Estimated by a model fitted to DFT

| Formula | Functional | Work of separation [J m⁻²] |
|---|---|---|
| tetragonal CuAlS2(101)/rhombohedral CaSnF6(01-12) stack | ML-estimated r²SCAN+rVV10 | 0.8 |